Properties predicted by machine learning for known or invented materials.

At the ML-r2SCAN+rVV10 with HSE06 band edges level, monolayer Bi2Te3 on MoSi2(110) (remark: this method failed a lab check) shows a Schottky barrier Φn of -0.73 eV.